These calculated values have been blurred a little, so none is exact

| crystal | symmetry | case | method | remark | result |
|---|---|---|---|---|---|
| Hf0.5Zr0.5O2 in hafnia's polar orthorhombic form, with Hf and Zr in alternate (001) planes | - | interstitial H and Ta substituting for Hf side by side | approximate HSE06 | - | binding energy (positive if they attract) (Ta_Hf(+1) + H_i(+1) → Ta_Hf–H_i(+2)) -0.29 eV |
| zinc-blende CdTe | - | first-neighbour pair formed by a single Br atom replacing Te and an empty Cd lattice site | approximate HSE06 | - | complex binding energy, Br_Te(+1) + v_Cd(0) → Br_Te–v_Cd(+1) 0.59 eV |
| HfO2 | Pca21 | F in place of one O atom paired with substitutional N on the O sublattice | approximate HSE06 | - | binding energy, neutral complex from neutral partners 3.83 eV |
| wurtzite AlN | - | B on Al's site next to a vacancy of Al | approximate HSE06 | B_Al–v_Al can rearrange into a lower defect | transition level above valence band (-2/-3) 3.35 eV |
| orthorhombic Si2N2O | - | B substituting for Si next to an O atom occupying a N site | approximate HSE06 | - | energy lowering upon pairing, B_Si(-1) + O_N(+1) → B_Si–O_N(0) 1.16 eV |
| cubic Y2O3 | Ia-3 | Zr_Y substitutional defect paired with a single Zr atom replacing Y at nearest-neighbour distance | approximate HSE06 | - | charge-conserving binding energy for Zr_Y(-1) + Zr_Y(0) → Zr_Y–Zr_Y(-1) 0.25 eV |
| alpha-quartz SiO2 | P3221 | complex of P at a Si site and a Si vacancy | approximate HSE06 | P_Si–v_Si(-3) may not be converged; v_Si(-4) may not be converged | binding energy (positive if they attract) (P_Si(+1) + v_Si(-4) → P_Si–v_Si(-3)) 4.62 eV |
| C | Fd-3m | single Sn atom replacing C directly beside the Be-on-C substitution | approximate HSE06 | - | transition level above valence band (+1/0) 0.53 eV |